Learned estimates of DFT results for possibly hypothetical materials:

When the (211) surface of Rb2LiInF6 (Fm-3m) is calculated with ML-r2SCAN, the E_vac − E_VBM is 7.62 eV.
When the Ba₄ZnTiTa₂O₁₂ (100) surface (P4/mmm) is calculated with ML-r2SCAN, the E_vac − E_VBM is 4.63 eV.